## In(101) on Li3PO4(110) (lithiophosphate structure)
ML-r²SCAN+rVV10 results
remark: this method failed a lab check
work of interfacial separation per unit area: 0.3 J/m2

## PtTiCu6 (C2/m)
ML-DFT-r2SCAN results
Drude plasma energy ħΩ_p: 3.8 eV

## Ca (001)/MgWO$_4$ ($\bar{1}$11) (wolframite type) interface
ML-r²SCAN+rVV10 results
remark: this method failed a lab check
work of interfacial separation per unit area: 2.0 J/m2

## tetragonal Ac$_3$Cr$_2$N$_6$ (#139)
ML-r²SCAN+rVV10 results
heat of formation: -1.2 eV atom⁻¹

## monoclinic Rb$_2$K$_2$B$_{10}$O$_{17}$ (#15)
ML-DFT-HSE06 results
estimated bandgap energy: 6.7 eV

## tetragonal Pd$_3$Cu (#139)
ML-r²SCAN, quasi-harmonic to first order results
α$_V$/3 at 300 K (r2SCAN): 13 10⁻⁶/K

## Rb5La6Au3O3 (C2/c)
ML-DFT-r2SCAN results
estimated bandgap energy: 0.0 eV

## tetragonal Al$_3$F$_{11}$(001) surface (#141), from the bulk band edges
ML-DFT-HSE06 results
ionisation energy: 12.1 eV

## hexagonal Ca$_5$Y$_{12}$Sc$_4$Co$_9$Pt$_6$ (#187)
ML-DFT-r2SCAN results
Drude plasma energy ħΩ_p: 1.6 eV

## amorphous Hf86La8Ba6 oxide
ML-r²SCAN+rVV10 results
remark: a learned potential made the glass
tensile modulus: 129 GPa

## Zn2SSe (P-4m2), S on Zn's site
ML-r²SCAN+rVV10 with HSE06 band edges results
remark: further charges may be stable
transition level ε(+1/0) measured from the VBM: 0.5 eV

## Ca2SiO4 (Pnma), (001) surface
ML-DFT-r2SCAN results
ionisation energy: 5.0 eV

## rhombohedral InSe (0001)/orthorhombic Sr$_2$Sn (001) heterostructure
ML-r²SCAN+rVV10 with HSE06 band edges results
valence-band offset (InSe minus Sr$_2$Sn): -1.3 eV

## amorphous Hf73Al15Zr12 oxide
ML-DFT-r2SCAN results
remark: a learned potential made the glass
static dielectric constant ε$_0$: 18

## orthorhombic CsCaI$_3$ (#62)
ML-DFT-r2SCAN results
bulk modulus: 14 GPa

## Br in Ti at 400 K
ML-DFT-r2SCAN results
GB segregation free energy: -0.6 eV